Within ML-HSE06 hybrid DFT, CdK6As2Se (R-3m, No. 166) is found to have a predicted bandgap energy of 1.44 eV. Within ML-r2SCAN meta-GGA, Mn3Zn12Se8S4O3 (C2/c) (remark: without LO-TO splitting) is found to have a highest Γ-point phonon frequency of 463 cm^-1.